Properties predicted by machine learning for known or invented materials (not calculations):

compound	space group	functional	result
LaNi2SbSn	P4/nmm	ML-r2SCAN	energy width ΔE of the hyperbolic window 0.000 eV
Rh3NbS4	P-43m	ML-r2SCAN	largest phonon DOS gap 72 cm^-1